According to ML-DFT (r2SCAN), a (021)-oriented Pb2PuO5 surface in C2/m, monoclinic (from the bulk band edges) has an ionization potential of 5.52 eV.